ML estimates for real and hypothetical materials (not first-principles results).

[ML-HSE06] AgBaP in P6₃/mmc, Ag vacancy (V_Ag) (remark: further charges may be stable): (0/-) CTL above the VBM = 0.0 eV
[ML-r2SCAN] Pd₃Ti₂Ge₄ in P3̄1m: enthalpy of formation = -0.4 eV atom⁻¹
[ML-r2SCAN+rVV10] Pmc2₁ ScAlN₂(110) [wurtzite (10-10)] grown on Pnnm In₄Se₃(010) (remark: this method failed a lab check): work of interfacial separation = 0.8 J/m^2
[ML-r2SCAN] Pt₂BaP(001) surface in I4₁/amd: meta-GGA (r2SCAN) adsorption energy for *H = -0.4 eV
[ML-r2SCAN] Pd₄Ga₂Zr₁₈O₃ in I4/mmm: enthalpy of formation = -1.0 eV atom⁻¹
[ML-r2SCAN+rVV10 with HSE06 band edges] I4/mmm KAgO(110) on I4/m Ga2Te5(100): valence-band edge of KAgO above that of Ga₂Te₅ = 0.4 eV
[ML-r2SCAN+U+rVV10] MnMgCsCl₆ in P3₂: electron effective mass = 9 mₑ
[ML-r2SCAN+rVV10] Au₇Ba₃ in Cmmm: enthalpy of formation = -0.7 eV atom⁻¹
[ML-r2SCAN] MnSrBaS₃(001) surface in Pnma, from the bulk band edges: VBM depth below vacuum = 3.7 eV
[ML-r2SCAN+rVV10] Ga₄Cd₉Te₁₁ in Pmm2: bulk modulus B = 41 GPa
[ML-r2SCAN] silver (Ag), dilute limit of Sn doping: solution energy relative to the elemental solute = 0.0 eV
[ML-r2SCAN+rVV10] amorphous Ta42Al30Si21Zn7 oxide (remark: a learned potential made the glass): modulus of elasticity = 90 GPa
[ML-r2SCAN] Mg2BeO3 in Pnma, (103) surface, from the bulk band edges: VBM depth below vacuum = 5.5 eV
[ML-r2SCAN] CoScSi₂(201) surface in Cmcm: meta-GGA (r2SCAN) adsorption energy for *F = -2.0 eV
[ML-r2SCAN+rVV10] amorphous Al61La35Ti4 oxide (remark: a learned potential made the glass): formation energy per atom = -3.4 eV atom⁻¹
[ML-r2SCAN+rVV10 with HSE06 band edges] Im-3m Nb(110) on R-3m BaTiF6(11-20) (remark: this method failed a lab check): electron barrier height = 0.6 eV